Machine-learning estimates for known or invented materials (not simulated directly):

ML-r2SCAN predicts that Sc3NiSb2 (P-3m1) has a R(633 nm) of 43 %. ML-r2SCAN gives Ba2IrFIn6 (R-3m) a transverse acoustic velocity of 1.9 km s⁻¹. ML-r2SCAN gives Ba2Ni3CuTh4 (P1) an interband ε_2 at 1.5 eV of 27. ML-r2SCAN predicts that Mg4Pd3 (R-3m) (remark: probably metallic, and in good metals electrons carry most of the heat) has a κ_L,min of 0.77 W/(m K). ML-r²SCAN+U predicts that RaMgV2O7 (P-1) (T/K = 300) has a phononic part of the thermal conductivity of 1.4 W/(m K). ML-r²SCAN+U gives MoCrIrO6 (P42nm) a largest magnetic moment from the spin density integrated over an atomic sphere of 2.4 Bohr magnetons. ML-r2SCAN predicts that Mg3Pt3Ge4 (Im-3m) has a color coordinate L* of 79. ML-r2SCAN predicts that Rh4NdIn3 (P4/mmm) has a R(633 nm) of 51 %. ML-r²SCAN+rVV10 with HSE06 band edges gives P212121 Ag2SiO3(011) on F-43m TiNiSn(110) a CBO (Ag2SiO3 − TiNiSn) of 0.1 eV. ML-HSE06 gives SrLu2Sc2Te3S4 (P1) an estimated band gap in the presence of spin-orbit coupling of 1.6 eV. ML-r2SCAN predicts that CaGe(AsO4)2 (C2/c) has a frequency ω of the strongest infrared-active mode of 763 cm⁻¹. ML-r2SCAN predicts that PaMnGe (C2/m) has a resistivity–mean free path product (ρλ) of 29 ×10⁻¹⁶ Ω m². ML-r²SCAN shifted to the HSE06 gap predicts that RbIn(SeO4)2 (R-3) has a RI at 589 nm (polarization ⊥ c) of 1.7. ML-r2SCAN gives Ba4SrAl5Zn (R3m) an interband ε_2 at 0.75 eV of 30. ML-HSE06 predicts that Cs4OF2 (Immm) has an estimated E_g^dir of 2.6 eV. ML-r²SCAN+rVV10 predicts that Ag2BiXeF11 (C2/c) has a net magnetic moment μ of 0.00 μB/atom.